Machine-learning estimates, not calculations

compound  functional  remark  result
film of NaBr(110) on ZnRh$_2$O$_4$(100)  surrogate r2SCAN+rVV10  -  ideal work of separation (W$_{sep}$) 0.9 J/m2
film of Ti$_3$Ge(101) on TiAl(101)  surrogate r2SCAN+rVV10  -  ideal work of separation (W$_{sep}$) 3.4 J/m2
film of ScPd$_3$(100) on Mo$_2$N(101)  surrogate r2SCAN+rVV10  -  ideal work of separation (W$_{sep}$) 3.8 J/m2
film of Mo(110) on K-ended KMgF$_3$(001)  surrogate r2SCAN+rVV10  this method failed a lab check: a work of adhesion's change between two substrates  separation work 0.3 J/m2
film of Ba$_2$ZrO$_4$(110) on Si$_2$N$_2$O(100)  surrogate r2SCAN+rVV10  -  ideal work of separation (W$_{sep}$) 3.2 J/m2
film of LaRh$_2$(110) on V$_3$Si(110)  surrogate r2SCAN+rVV10  -  ideal work of separation (W$_{sep}$) 4.8 J/m2
film of Ag(001) on Ti-ended Ti$_3$SiC$_2$(0001)  surrogate r2SCAN+rVV10  this method has passed no lab check, and failed one on pairs that react  separation work 3.3 J/m2
film of Ti$_6$O(10-10) on YbIn(100)  surrogate r2SCAN+rVV10  -  ideal work of separation (W$_{sep}$) 3.2 J/m2
film of hexagonal BN(0001) on K$_2$O(111)  surrogate r2SCAN+rVV10  -  ideal work of separation (W$_{sep}$) 0.2 J/m2
film of Ta$_2$AlC(0001) on TiIr$_3$(110)  surrogate r2SCAN+rVV10  -  ideal work of separation (W$_{sep}$) 6.5 J/m2
film of Li(110) on c-BN(100)  surrogate r2SCAN+rVV10  this method failed a lab check: work of separation  ideal work of separation (W$_{sep}$) 2.6 J/m2
film of YP(100) on Os(0001)  surrogate r2SCAN+rVV10  -  ideal work of separation (W$_{sep}$) 2.7 J/m2
P63/mmc NiSb(10-10) on P6/mmm HfB2(10-11)  surrogate r2SCAN+rVV10  -  ideal work of separation (W$_{sep}$) 1.6 J/m2
film of VRh$_3$(110) on HgCdO$_2$(100)  surrogate r2SCAN+rVV10  this method failed a lab check: work of separation  ideal work of separation (W$_{sep}$) 2.7 J/m2
film of orthorhombic BaTiO$_3$(100) on Ca$_4$P$_2$O(001)  surrogate r2SCAN+rVV10  -  ideal work of separation (W$_{sep}$) 1.6 J/m2
film of V$_3$Sn(110) on Pt$_2$Si(112)  surrogate r2SCAN+rVV10  -  ideal work of separation (W$_{sep}$) 4.9 J/m2
film of LaCuO$_2$(01-12) on InGaAs$_2$(001) [zincblende (100)]  surrogate r2SCAN+rVV10  -  ideal work of separation (W$_{sep}$) 1 J/m2
film of Ba$_3$SnO(100) on ZnO(11-20)  surrogate r2SCAN+rVV10  this method failed a lab check: work of separation  ideal work of separation (W$_{sep}$) 1.7 J/m2
W(110) on GaN(10−10) (wurtzite structure)  surrogate r2SCAN+rVV10  this method failed its lab check  separation work 3.4 J/m2
film of Co$_2$Si(101) on KN$_3$(112)  surrogate r2SCAN+rVV10  this method failed a lab check: work of separation  ideal work of separation (W$_{sep}$) 0.8 J/m2
Pm-3m YZn(111) on C2/m In2Ge2O7(010)  surrogate r2SCAN+rVV10  this method failed a lab check: work of separation  ideal work of separation (W$_{sep}$) 3.1 J/m2
film of hexagonal CdS(11-20) on P$_2$O$_5$(100)  surrogate r2SCAN+rVV10  -  ideal work of separation (W$_{sep}$) 0.1 J/m2
film of Os(0001) on Pd$_2$Si(10-10)  surrogate r2SCAN+rVV10  -  ideal work of separation (W$_{sep}$) 4.1 J/m2
Fd-3m NdMg2(111) on Fd-3m TiW(100) [bcc (100)]  surrogate r2SCAN+rVV10  -  ideal work of separation (W$_{sep}$) 2.6 J/m2